| Formula | Symmetry | System | Method | Remark | Result |
|---|---|---|---|---|---|
| Sr6LuTa3O15 | P3m1 | at 300 K | ML-r2SCAN meta-GGA | - | κ_lat without phonon-isotope scattering 2.07 W/mK |
| film of P6_3/mmc AuSn(0001) on R-3m MgCN2(11-20), lattice match 4 | - | - | ML-r2SCAN+rVV10 with HSE06 band edges | this method failed a lab check | Schottky barrier height for electrons 2.67 eV |
| Cu(111) on CdF2(110) (fluorite structure) | - | - | ML-r2SCAN+rVV10 | this method failed a lab check | interface separation energy 1.04 J m-2 |
| Mo | Im-3m | dilute Mn solute | ML-r2SCAN meta-GGA | - | impurity solution energy relative to its pure element 0.24 eV |
| Sr2AlTaO6 | P21/c | - | ML-r2SCAN meta-GGA | - | κL (avg., isotopically pure, 300 K, r2SCAN-BTE) 4.9 W/mK |
| Zn4Pd11Pt | Pnnm | - | ML-r2SCAN meta-GGA | - | rigidity modulus 47.1 GPa |
| IrPtGa2 (201) | Pmmn | - | ML-r2SCAN meta-GGA | - | work function Φ 4.82 eV |
| TiAl(101) on Ta-ended Ta2AlC(0001) (211 MAX structure) | - | - | ML-r2SCAN+rVV10 | this method failed a lab check | interface separation energy 4.52 J m-2 |